# Predictions of a model fitted to DFT for real and hypothetical materials

Formula	Theory	Remark	Electron barrier [eV]
ZrSiSe(001) on Ba₂PbO₄(001)	ML-r2SCAN+rVV10 with HSE06 band edges	this method failed a lab check	1.32